* Sr4TiCdAsP5 (space group Fddd, No. 70): ML-r2SCAN+rVV10 hole mass 0.91 m_e
* HfSnO4 (space group I4_1md, No. 109): ML-r²SCAN hole mass 1.79 m_e
* ordered MgSe0.2S0.8 (space group I4/mmm, No. 139): ML-r²SCAN hole mass 1.06 m_e
* Sr2CaCr6Sn3S3O36 (space group Pc): ML-r²SCAN hole mass 22.0 m_e
* Cr3S2(BS3) (space group Pnma): ML-r2SCAN+U hole mass 2.09 m_e
* Li2CuBr3 (space group C2/m, No. 12): ML-r²SCAN hole mass 3.5 m_e
* Ba16MnHf7O32 (space group C2/m, No. 12): ML-r²SCAN hole mass 7.1 m_e
* C11H21O2P (space group P-1): ML-r2SCAN+rVV10 hole mass 12.8 m_e